These calculated values have been blurred a little, so none is exact

[approximate HSE06] alpha-Al2O3 [R-3c], C_O-Y_Al pair: binding energy when E_F lies at mid-gap = -0.04 eV
[approximate HSE06] monoclinic HfO2 [P21/c], interstitial N (remark: N_i(-3) can rearrange into a lower defect; the host may rearrange around N_i(-3); N_i can rearrange into a lower defect): -1/-3 charge-state transition energy above the VBM = 3.69 eV
[approximate HSE06] bulk 2H-MoS2, vacancy of Mo next to interstitial H (remark: v_Mo–H_i(-3) may not be converged): ε(-2/-3) above the valence band maximum = 0.75 eV
[approximate r2SCAN] rhombohedral YOF, C_i in the +4 charge state (remark: In r2SCAN a form with the displaced host atom further from the guest, or the host further rearranged, lies up to 0.2 eV below the lowest compact form; In r2SCAN the search met a form with two or more host atoms on other elements' sites, 1.8 eV under the path's top): kinetic barrier to long-range diffusion (within the (0 0 1) plane) = 1.69 eV